Machine-learning estimates, not calculations

{"compound": "Au (001)/scheelite-type LiYF4 (101)", "method": "ML-estimated r²SCAN+rVV10", "remark": "this method failed a lab check: a work of adhesion's change between two substrates", "work of separation [J/m^2]": 0.4}
{"compound": "Fm-3m ThN(111) on I4/mcm CuAl2(110)", "method": "ML-estimated r²SCAN+rVV10", "work of separation [J/m^2]": 2.9}
{"compound": "PtAs2 (100) (Pa-3)/Si (100) (Fd-3m) interface", "method": "ML-estimated r²SCAN+rVV10", "work of separation [J/m^2]": 2}
{"compound": "FeRh (110) (Pm-3m)/LaSe (100) (Fm-3m) interface", "method": "ML-estimated r²SCAN+rVV10", "work of separation [J/m^2]": 2.1}
{"compound": "Mo2C (101) (Pbcn)/KNO3 (11-20) (R3m) interface", "method": "ML-estimated r²SCAN+rVV10", "remark": "this method failed a lab check: work of separation", "work of separation [J/m^2]": 1.3}
{"compound": "Nb4N5 (001) (I4/m)/Na2HgO2 (001) (I4/mmm) interface", "method": "ML-estimated r²SCAN+rVV10", "remark": "this method failed a lab check: work of separation", "work of separation [J/m^2]": 1}
{"compound": "NdGa2 (10-11) (P6/mmm)/Pt2Si (101) (I4/mmm) interface", "method": "ML-estimated r²SCAN+rVV10", "work of separation [J/m^2]": 2.8}
{"compound": "YbPd (110) (Pm-3m)/NbGe2 (10-11) (P6222) interface", "method": "ML-estimated r²SCAN+rVV10", "work of separation [J/m^2]": 2.6}
{"compound": "Co2FeAl (110) (Fm-3m)/Nb3Se4 (10-10) (P63/m) interface", "method": "ML-estimated r²SCAN+rVV10", "work of separation [J/m^2]": 1.9}
{"compound": "BaNbO3 (111) (Pm-3m)/BiO2 (100) (C2/c) interface", "method": "ML-estimated r²SCAN+rVV10", "remark": "this method failed a lab check: work of separation", "work of separation [J/m^2]": 5.6}
{"compound": "Be (0001) (P63/mmc)/SrHfO3 (010) (Pnma) interface", "method": "ML-estimated r²SCAN+rVV10", "remark": "this method failed a lab check: work of separation", "work of separation [J/m^2]": 1.2}
{"compound": "Im-3m Mo(111) on P-31c Ti3O(0001)", "method": "ML-estimated r²SCAN+rVV10", "work of separation [J/m^2]": 4.7}